Surrogate-model predictions

Formula; Symmetry; System; Functional; Result
InGaZnO₄; P2/m; Fe on the Ga site paired with a Cr interstitial defect, alloy in an ordered configuration; ML-HSE06; complex binding energy (isolated defects minus complex) for neutral defects 1.09 eV
diamond cubic Si; -; substitutional S impurity paired with a Fe interstitial defect; ML-predicted HSE06; complex binding energy (isolated defects minus complex) for S_{Si}⁺ + Feᵢ⁺ → (S_{Si}–Feᵢ)²⁺ 0.31 eV
monoclinic Ga₂O₃; -; In on the Ga site paired with La on the Ga site; estimated HSE06; complex binding energy (isolated defects minus complex) for In_{Ga}⁰ + La_{Ga}⁰ → (In_{Ga}–La_{Ga})⁰ -0.01 eV
beta-Si3N4; P63/m; Be on Si's site next to P on Si's site; ML-estimated HSE06; complex binding energy (isolated defects minus complex) for neutral defects 5.06 eV
monoclinic ZrO₂; P2₁/c; In on the Zr site paired with Ta on the Zr site; surrogate HSE06; complex binding energy (isolated defects minus complex) for In_{Zr}⁻ + Ta_{Zr}⁰ → (In_{Zr}–Ta_{Zr})⁻ 0.06 eV
4H-SiC; -; C on the Si site paired with Zn on the Si site; ML-HSE06; complex binding energy (isolated defects minus complex) for C_{Si}⁰ + Zn_{Si}⁰ → (C_{Si}–Zn_{Si})⁰ 0.36 eV
ferroelectric orthorhombic HfO₂; -; Y on the Hf site paired with interstitial O; ML-HSE06; complex binding energy (isolated defects minus complex) for neutral defects 0.74 eV
wurtzite GaN; P63mc; Sn on Ga's site next to interstitial Be; ML-estimated HSE06; complex binding energy (isolated defects minus complex) for p-type limit, EF = Ev -1.06 eV
2H-AlN; -; O on the N site paired with Zr on the Al site; estimated HSE06; complex binding energy (isolated defects minus complex) for neutral defects 1.43 eV
HfZrO₄; Pc; Ag on the Zr site paired with As on the Hf site, alloy in an ordered configuration; ML-HSE06; complex binding energy (isolated defects minus complex) for Ag_{Zr}³⁻ + As_{Hf}³⁻ → (Ag_{Zr}–As_{Hf})⁶⁻ -0.73 eV
zinc-blende ZnSe; F-43m; Be on Zn's site next to Y on Zn's site; estimated HSE06; complex binding energy (isolated defects minus complex) for Be_{Zn}⁰ + Y_{Zn}⁺ → (Be_{Zn}–Y_{Zn})⁺ 0.16 eV
α-quartz GeO2; P3121; As on O's site next to Sn on Ge's site; estimated HSE06; complex binding energy (isolated defects minus complex) for As_{O}⁺ + Sn_{Ge}⁰ → (As_{O}–Sn_{Ge})⁺ 0.31 eV
ZnTe; F4̄3m; Cl on the Te site paired with Ga on the Zn site; estimated HSE06; complex binding energy (isolated defects minus complex) for EF = Ev + Eg/2 -0.11 eV
bixbyite In2O3; Ia-3; Mo on In's site next to interstitial H; ML-estimated HSE06; complex binding energy (isolated defects minus complex) for neutral defects -0.28 eV
cubic diamond (C); -; substitutional O impurity paired with a Co interstitial defect; ML-HSE06; complex binding energy (isolated defects minus complex) for O_{C}⁰ + Coᵢ⁺ → (O_{C}–Coᵢ)⁺ 1.93 eV
alpha-quartz SiO₂; P3₂21; P on the Si site paired with a Na interstitial defect; ML-HSE06; complex binding energy (isolated defects minus complex) for EF = Ev + Eg/2 -1.29 eV